Approximate values from a learned model for materials that may not exist (not simulated directly).

Compound	Space group	Functional	Result
Li2NaCoCl6	R3	ML-r2SCAN	atomisation energy per atom 3.20 eV/atom
Zr6IrZn	R-3	ML-r2SCAN	imaginary part of the interband dielectric function at 1 eV 47.5